This document contains no calculations or measurements, only machine-learned estimates of what each named method would give. Some random noise has been added.

The ML-predicted r2SCAN+rVV10 data give the impurity-modified work of separation for a film of Ir(111) on rock salt-type KCl(001) with 2.1 atoms of S per square nanometre at the interface (remark: this method failed a lab check: a work of adhesion's change between two substrates) as 0.06 J/m2.
With ML-predicted r2SCAN, the interfacial work of separation (both surfaces relaxed, impurity retained by the one that binds it more strongly) for the Cr(110)/Pd2Si(11-21) (Fe2P structure) interface after the addition of a sheet density of 7.5e14 C atoms per cm² (remark: not checked against measurements) is 2.00 J/m2.
ML-predicted r2SCAN puts the interfacial dopant segregation energy for one B atom in an interstitial position at an interface site in the LaGe/Ge(001) stack (remark: an idealized interface) at -3.06 eV.
ML-predicted HSE06 | interstitial Hf and one W atom in place of a host Zn atom in adjacent positions in the zinc-blende ZnSe lattice | pairing energy (isolated neutral defects minus neutral pair, positive if bound) | 1.9 eV
